ML estimates for possibly hypothetical materials (not first-principles results).

When Zn6Ge5O14(SeO4) in P1 is calculated with ML-r2SCAN+U, the estimated band-gap energy is 3.18 eV.

When hexagonal La3Hf2BAs4Se3 in P6_3/mmc is calculated with ML-DFT (r2SCAN), the estimated band-gap energy is 0.00 eV.

We ran ML-hybrid DFT (HSE06) on rhombohedral Li6Mg3TlZn3F21 in R3 and found that its estimated band-gap energy is 5.42 eV.

When the (331) cubic ordered Ga0.875Al0.125P surface in F-43m (from the bulk band edges) is calculated with ML-r2SCAN+rVV10, the ionization energy is 5.50 eV.

When the interface between Mg(0001) and CaF2(110) is calculated with ML-r2SCAN+rVV10 with HSE06 band edges, the electron Schottky barrier is 2.69 eV.

When tetragonal Ba2NiIrSi2 in P-4m2 is calculated with ML-r2SCAN+rVV10, the rigidity modulus is 18.9 GPa.

When CuAuCrO5 in Pbcm is calculated with ML-r2SCAN+U, the estimated band-gap energy is 0.66 eV.

When monoclinic Cs3CrS3 in P2_1/m is calculated with ML-r2SCAN+rVV10, the average electron effective mass is 5.2 m_0.